Output of a DFT surrogate (not calculations).

Within ML-r2SCAN+rVV10, the BN(0001) (P6$_{3}$/mmc)/SrMg(100) (Pm-3m) interface (remark: this method failed a lab check) is found to have a W$_{sep}$ of 0.4 J/m².

amorphous Zn49Si27Te24 was studied in ML-r2SCAN with HSE06's shift (remark: a learned potential made the glass; this method failed a lab check), where its predicted optical band gap E$_{g}$ from the Tauc plot equals 1.3 eV.